Properties predicted by machine learning for real and hypothetical materials (not first-principles results).

At the ML-HSE06+SOC level, the interface of MgS with Al₀.₆₂₅In₀.₃₇₅P (substrate: Ge(110)) (remark: this method failed a lab check) shows a conduction band discontinuity ΔEc (positive if higher in In₀.₃₇₅Al₀.₆₂₅P) of -0.38 eV.
According to ML-r2SCAN meta-GGA, Tb2AgIn6Si4 (space group R-3m) has an unscreened plasma frequency of 4.04 eV.
According to ML-r2SCAN+rVV10, amorphous Nb-doped BaO (18 cation % Nb) (remark: a learned potential made the glass) has a mass density (ρ) of 5.35 g/cc.
At the ML-r2SCAN+rVV10 with HSE06 band edges level, the monoclinic AlGa₃N₄(010) [wurtzite (11-20)]/tetragonal CuGaS₂(101) heterojunction shows a valence band discontinuity ΔEv (positive if higher in AlGa₃N₄) of -1.08 eV.
At the ML-r2SCAN+rVV10 level, amorphous Bi₂₂.₅B₁₃.₉Sr₄.₅O₅₉.₁ (remark: a learned potential made the glass) shows an energy of formation of -1.91 eV atom⁻¹.
According to ML-r2SCAN+rVV10, RbYSe₂ (space group No. 166) has a mh of 0.72 m0.
At the ML-r2SCAN+U, without spin-orbit coupling, over all directions level, NdFeTe₃ (space group No. 62) shows an electron effective mass m* of 1.18 m0.
At the ML-r2SCAN, quasi-harmonic to first order level, InTi4N5 (space group P2/m) shows a r2SCAN-calculated average linear thermal expansivity at room temperature of 9.6 ×10⁻⁶ K⁻¹.
According to ML-r2SCAN+rVV10, SrSnSiO₅ (space group No. 2) has a predicted band gap of 4.00 eV.
According to an ML model of a dielectric-dependent hybrid+SOC, the interface of β-Al₁.₂₅In₀.₅Ga₀.₂₅O₃ with β-Ga₀.₇₅Al₁.₂₅O₃ (substrate: β-Al₀.₅In₀.₂₅Ga₁.₂₅O₃(010)) (remark: this method failed a lab check) has a valence band discontinuity ΔEv (positive if higher in β-Al₁.₂₅In₀.₅Ga₀.₂₅O₃) of -0.08 eV.
According to ML-r2SCAN meta-GGA, amorphous SiO₂/HfO₂ with a mixed-oxide dipole layer (75% Pa, 25% Sr) (remark: a learned potential made the glass; this method failed a lab check; the HfO2 is largely crystalline) has a threshold voltage shift ΔVth of -0.366 V.
At the ML-HSE06+SOC level, the interface of Zn₀.₃₁₂₅Cd₀.₆₈₇₅Se₀.₈₇₅Te₀.₁₂₅ with GaP (substrate: In₀.₆Ga₀.₄As(001)) (remark: this method failed a lab check) shows a valence band discontinuity ΔEv (positive if higher in Zn₀.₃₁₂₅Cd₀.₆₈₇₅Se₀.₈₇₅Te₀.₁₂₅) of -0.49 eV.
According to ML-r2SCAN+rVV10 with HSE06 band edges, cubic LaZn(111) on a corundum-type Mg₄Nb₂O₉(0001) substrate (remark: this method failed a lab check) has a Schottky barrier Φn of 0.43 eV.
At the ML-r2SCAN+U level, NdCoAmO₆ (space group No. 149) (T = 300 K) shows a lattice thermal conductivity without isotope scattering of 6.6 W m-1 K-1.
At the ML-HSE06 hybrid DFT level, SrMgSe₂ (space group No. 136) shows a predicted band gap of 2.88 eV.
According to ML-r2SCAN+rVV10, Eu3GdP2H6 (space group P-3m1) has a B0 of 57 GPa.